Estimates from a network trained on simulations for materials that may not exist:

[an ML model of the study of adsorption in HSE06+D4 (starting from r2SCAN's structures)] La8TmAsPt3Rh3(012) surface [No. 24]: adsorption energy of H by HSE06+D4 = -0.92 eV
[ML-DD-RSH-CAM] In4Ge3O12 [No. 1], Sb at the Ge position (Sb_{Ge}) (remark: further charges may be stable): transition level above valence band (+1/0) = 4.53 eV
[ML-r2SCAN meta-GGA] RuRhAl2 [No. 10]: estimated band gap = 0.00 eV
[ML-r2SCAN meta-GGA] Hf3AsP2 [P63/mmc]: plasma frequency = 4.08 eV